Machine-learning estimates, not calculations

[ML-HSE06] zinc-blende AlAs, extra Fe atom between lattice sites as a nearest neighbour of a single Ti atom replacing Al (remark: shallow levels aren't counted): charge transition level (+2/+1) below the conduction band minimum = 1.7 eV
[surrogate HSE06] wurtzite GaN, Mn occupying one Ga site and interstitial Cu side by side (remark: shallow levels aren't counted): transition level below conduction band (+3/+2) = 3.14 eV
[surrogate HSE06] zinc-blende GaAs, Ca_Ga-Ga_As complex (remark: shallow levels aren't counted): CBM-referenced depth of ε(0/-1) = 0.8 eV
[surrogate HSE06] bixbyite Y2O3, Al_Y-K_Y pair (remark: shallow levels aren't counted): +1/0 transition level relative to the CBM (downward) = 4.9 eV
[ML-HSE06] tungstenite (WS2) (space group P63/mmc), V_W-Cu_i complex (remark: shallow levels aren't counted): -2/-3 level below the conduction band minimum = 0.01 eV
[surrogate HSE06] monoclinic HfO2 (space group P21/c), complex of substitutional Be on the Hf sublattice and a N_i interstitial (remark: shallow levels aren't counted): depth of the -3/-5 level below the CBM = 1.41 eV
[ML-HSE06] diamond-cubic Ge, 1NN complex of a single B atom replacing Ge with the Mn_i defect (remark: shallow levels aren't counted): transition level below conduction band (+1/0) = 0.28 eV
[ML-HSE06] β-Ga2O3, Ag_Ga-V_Ga pair (remark: shallow levels aren't counted): -3/-4 level below the conduction band minimum = 1.52 eV
[surrogate HSE06] α-Al2O3 (space group R-3c), Ga on O's site next to Nb on Al's site (remark: shallow levels aren't counted): ε(+2/+1) measured down from the conduction band edge = 5.39 eV
[ML-HSE06] diamond cubic Si, one N atom in place of a host Si atom paired with a single Li interstitial at nearest-neighbour distance (remark: shallow levels aren't counted): energy of the +1/0 transition below the conduction band bottom = 1.13 eV
[ML-estimated HSE06] β-Si3N4, S on N's site next to Y on Si's site (remark: shallow levels aren't counted): transition level below conduction band (0/-2) = 0.76 eV
[ML-predicted HSE06] 3C-SiC (space group F-43m), single B atom replacing Si immediately neighbouring Zn occupying one C site (remark: shallow levels aren't counted): distance of the -1/-2 level below the conduction band = 0.32 eV
[estimated HSE06] wurtzite AlN, Si atom occupying a N site paired with a Zr atom occupying an Al site (remark: shallow levels aren't counted): transition level below conduction band (+4/+3) = 4.95 eV
[ML-estimated HSE06] molybdenite (MoS2) (space group P63/mmc), Be on the Mo site next to Mn replacing a Mo atom (remark: shallow levels aren't counted): charge transition level (0/-1) below the conduction band minimum = 1.27 eV
[ML-predicted DFT-HSE06] rutile TiO2 (space group No. 136), beryllium interstitial defect adjacent to a vanadium interstitial defect (remark: shallow levels aren't counted): transition level ε(+4/+3) measured down from the CBM = 0.93 eV
[surrogate HSE06] InGaZnO4 (space group P2/m), Be on In's site next to Sr on In's site, an ordered alloy (remark: shallow levels aren't counted): 0/-1 level below the conduction band minimum = 2.03 eV